Machine-learning estimates, not calculations

zinc-blende ZnS, diffusion of interstitial titanium, q = +3
functional: ML-predicted r2SCAN meta-GGA
migration barrier: 1.48 eV